Formula	Space group	System	Functional	Remark	Result
monoclinic NaReO4	P21/c, #14	oxygen-site chlorine (Cl_O)	ML-HSE	further charges may be stable	ε(0/-1) − E_v 5.1 eV
monoclinic CaBaLa4O8	P21/m, #11	-	ML-HSE	-	high-frequency relative permittivity 3.8
SrMnFe2Br2	Pm	-	ML-r²SCAN+rVV10	-	formation energy from the elements -0.7 eV atom⁻¹
bilayer YPS4	-	-	ML-r²SCAN+rVV10	this method failed a lab check	separation energy per unit area 0.22 J/m2
AgMn(SeO4)2	C2/m	Mn on Se's site	ML-HSE	further charges may be stable	ε(0/-1) − E_v 1.1 eV
amorphous Si-B (37 at.% B, balance Si, ρ = 1.474 g/cm³)	-	-	ML-r²SCAN+rVV10	a learned potential made the glass	Young modulus 58 GPa
Co3Y on amorphous HfO2	-	-	ML-r²SCAN	a learned potential made the glass; this method failed a lab check	eWF 3.5 eV
rhombohedral Sr6OsS5	R3, #146	-	ML-r²SCAN+rVV10	-	shear modulus 30 GPa
trigonal Li3Ge2N2(10-12) surface	P-3m1, #164	-	ML-r²SCAN	-	WF 3.4 eV
triclinic NaTbAs2S6	P-1, #2	-	ML-r²SCAN	without LO-TO splitting	highest optical phonon frequency at Γ 445 cm⁻¹
triclinic TaSi2Bi3O12	P-1, #2	-	ML-PBEsol+U	-	high-frequency relative permittivity 5.8
Pt with Os in solid solution (500 K)	-	-	ML-r²SCAN	-	free energy change per solute atom on segregation from the bulk to grain boundaries 0.0 eV
BaAl2As2O	P4/mmm	-	ML-r²SCAN	-	formation energy from the elements -1.6 eV atom⁻¹
amorphous Fe0.54B0.25Si0.11Ni0.1	-	-	ML-r²SCAN	a learned potential made the glass; the modulus is about 15% above a fully relaxed glass's	Young modulus 187 GPa
GdSb	Fm-3m	-	ML-r²SCAN+rVV10	-	intraband plasma frequency 2.0 eV
orthorhombic RhSi3P3	Imm2, #44	-	an ML model of an optimally tuned hybrid with spin-orbit coupling	-	predicted bandgap 1.2 eV